Estimates, from a fitted model

Columns: ML-estimated fundamental band gap [electron volts]; ML-estimated ε_0; ML-estimated bulk modulus K [GPa]; ML-estimated Young's modulus [GPa]
ZnO$_{0.03}$S$_{0.97}$ is 3.48, 8, 79, 88
EuNaOSe is 1.73, 12, 57, 65
Mn0.9Mg0.1Te2 is 0.76, 20, 36.0, 58
Sr3Yb2O5Cl2 is 3.68, 14, 76, 108
Eu2MgCd2As2Se9 is 1.64, 16, 41.8, 46.9
Bi1.5Sb0.5Te1.06Se1.94 is 0.19, 150, 44.6, 51
Cs19Hg7H19C4S19N4 is 2.65, 9, 14.9, 17.6
Sr$_{3}$CaAgInTe$_{6}$ is 1.55, 15, 35.0, 48.0